Predictions of a model fitted to DFT (not simulated directly)

We ran ML-r2SCAN on the Sc-Zr-Ni compound Sc4ZrNi5 in P4/mmm and found that its elastic stiffness C11 is 183 GPa.
When Ba5Zr4Zn4 in I4/m is calculated with ML-r2SCAN, the elastic stiffness C11 is 46 GPa.
We ran ML-r²SCAN+rVV10 on Mg4FTe3 in Cmmm and found that its elastic stiffness C11 is 81 GPa.
When VSn4S8 in R-3m is calculated with ML-r2SCAN, the elastic stiffness C11 is 112 GPa.
We ran ML-r2SCAN on the La-Pd-Ag compound LaPd2Ag2 in I4/mmm and found that its elastic stiffness C11 is 125 GPa.
We ran ML-r2SCAN on the Ca-Ag-Pt-La compound CaAgPt4La2 in P-6m2 and found that its elastic stiffness C11 is 152 GPa.
When the Sr-Ir-Sn compound SrIr2Sn in P4/mmm is calculated with ML-r2SCAN, the elastic stiffness C11 is 185 GPa.
We ran ML-r2SCAN on Ti6IrTe2 in P-62m and found that its elastic stiffness C11 is 214 GPa.
We ran ML-r²SCAN+rVV10 on V2InTeSe2 in Cmcm and found that its elastic stiffness C11 is 94 GPa.
We ran ML-r2SCAN on Sr3Pd4In2 in C2/m and found that its elastic stiffness C11 is 76 GPa.
When the Co-Au-Ga compound CoAuGa2 in P4/mmm is calculated with ML-r2SCAN, the elastic stiffness C11 is 193 GPa.
We ran ML-r2SCAN on the Nb-Fe-Zn compound NbFe5Zn2 in I4/mmm and found that its elastic stiffness C11 is 213 GPa.
When the Mg-Mo-Ir compound MgMo2Ir3 in P4/mmm is calculated with ML-r2SCAN, the elastic stiffness C11 is 503 GPa.
When the Mn-Ag-Cu-Ni compound MnAgCu4Ni2 in R-3m is calculated with ML-r2SCAN, the elastic stiffness C11 is 261 GPa.
When CaTc6Al6 in Immm is calculated with ML-r2SCAN, the elastic stiffness C11 is 290 GPa.
We ran ML-r²SCAN+U on Ca6YMn(BO3)6 in P-1 and found that its elastic stiffness C11 is 176 GPa.